Machine-learning estimates for possibly hypothetical materials (not calculations)

When Li<sub>2</sub>Mn<sub>2</sub>Si<sub>2</sub>O<sub>9</sub> [Pbcn] is calculated with ML-r2SCAN+U, the G is 82 GPa.
We ran ML-r²SCAN on AuZn on AlGaAs2(110) and found that its specific interfacial energy is 0.72 J/m².
When the monolayer MoSe<sub>2</sub>/1T-TaSe<sub>2</sub> interface is calculated with ML-r2SCAN+rVV10, the unrelaxed work of adhesion is 0.30 J/m².
When Cu<sub>2</sub>ZrS<sub>3</sub> [C2/m] is calculated with ML-r²SCAN, the electron effective mass is 0.88 mₑ.